Estimates from a network trained on simulations for possibly hypothetical materials:

[ML-r2SCAN meta-GGA] Mg20NbSi6AsW6 [P-62m]: imaginary part of the dielectric constant due to interband transitions at 1.25 eV = 25.5
[ML-r2SCAN meta-GGA] Zn₂Cu₄TiLa [No. 123]: imaginary part of the dielectric constant due to interband transitions at 0.5 eV = 70